Estimated by a model fitted to DFT

Compound, Space group, Case, Method, Binding energy (positive if they attract) (Ta_Hf(-4) + Te_O(0) → Ta_Hf–Te_O(-4)) [eV]
HfO2, Pca21, one Te atom in place of a host O atom adjacent to substitutional Ta on the Hf site, ML-estimated HSE06, 1.29